Approximate values: calculated results with some random noise added.

For reference, the approximate r2SCAN energy change on moving the impurity from the interior of GaAs to the interior of In₀.₂₅Ga₀.₇₅As for Mn in place of Ga or In at the interface of In0.25Ga0.75As on GaAs(001) (1.56×10¹⁴ per cm²) is about -0.3 eV.
In this work, the energy change on moving the impurity from the interior of In₀.₅Ga₀.₅P to the interior of In₀.₅Al₀.₅P for substitutional S on the P site at the In₀.₅Al₀.₅P/In₀.₅Ga₀.₅P(001) interface (areal density 1.55 × 10¹⁴ cm⁻²) at the approximate r2SCAN level is about 0.0 eV.
This section concerns the Al₀.₂₅Ga₀.₇₅N/GaN(0001) heterojunction with an interfacial F interstitial (areal density 2.85 × 10¹⁴ cm⁻²), whose energy change on moving the impurity from the interior of GaN to the interior of Al₀.₂₅Ga₀.₇₅N in approximate HSE06 is -0.1 eV.
According to approximate r2SCAN, the transfer energy from bulk Si to bulk Ge for a substitutional Be impurity (Ge or Si site) at the Ge-on-Si(111) interface (areal density 1.95 × 10¹⁴ cm⁻²) equals -1.40 eV.
The short answer is that the approximate HSE06 energy change on moving the impurity from the interior of In₀.₅Ga₀.₅P to the interior of In₀.₅Al₀.₅P for an interfacial Sc impurity occupying the Al, Ga or In site in the In₀.₅Al₀.₅P-on-In₀.₅Ga₀.₅P(001) heterostructure (areal density 1.55 × 10¹⁴ cm⁻²) is about -0.10 eV.
